Estimates, from a fitted model

Columns: ML-estimated Debye temperature θ_D [kelvins]; ML-estimated thermal conductivity [W/(m K)]
BiLaOPS 221 1.54
MnOPt 289 16.5
CCr2SiY 504 9.7
Fe0.42Co0.58Sb2S4 244 1.25
Mo5P0.54B2.46 512 23.2
LaO4Pt [C2/c] 352 5.6
Sr2NiTe0.44W0.56O6 411 2.22
AlP0.95As0.05S4 247 2.81
Ag4O12Sb7 210 1.28
Ba5Bi5Ga4 154 1.02
RbSi0.06Ge0.94 153 0.56
Cu4TlY 284 1.94
F19Cr19Cu9O19Ni34 [Fm-3m] 375 6.6
LaPt0.48Ge1.52 285 9.0
As3F16Hg 174 1.13
strontium sulphite (SrSO3) 355 1.81
La3Pt3.99Mn0.01 176 3.50
Ti3ReSe3S5 250 2.92
As2BaFeMn 269 2.16
EuIrGa3 218 11.4
Fe2AlCo [P63/mmc] 478 22.7
Sr0.95La0.05Rh2 239 17.9
Nb2O6Rb 382 1.82
AgGe4Hf3Y 326 9.1